Estimated by a model fitted to DFT

{"formula": "cubic BaSe (100) covered by MgCu2-type NdPt2 (110)", "xc": "ML-estimated r2SCAN+rVV10", "remark": "this method failed a lab check: work of separation", "work per unit area to separate the interface into two free surfaces [J m-2]": 1.11}
{"formula": "Cd (0001) on BaF2 (110) (fluorite structure)", "xc": "ML-estimated r2SCAN+rVV10", "remark": "this method failed a lab check: a work of adhesion's change between two substrates", "reversible work per unit area to separate the interface into two free surfaces [J m-2]": 0.38}
{"formula": "orthorhombic SrCaSn (100) covered by orthorhombic Y4C5 (010)", "xc": "ML-estimated r2SCAN+rVV10", "remark": "this method failed a lab check: work of separation", "work per unit area to separate the interface into two free surfaces [J m-2]": 1.24}
{"formula": "tetragonal Ta3B2 (110) covered by cubic TiN (100)", "xc": "ML-estimated r2SCAN+rVV10", "work per unit area to separate the interface into two free surfaces [J m-2]": 2.98}